Machine-learning estimates, not calculations

Crystal & Method & Separation work [J/m2] \\
\hline
Pnma Ir2Si(010) on I4/mcm W2B(001) & estimated r²SCAN+rVV10 & 5.8 \\
monoclinic Pt$_{6}$Si$_{5}$(001) covered by tetragonal Sr$_{2}$Nb$_{5}$O$_{9}$(001) & estimated r²SCAN+rVV10 & 1.7 \\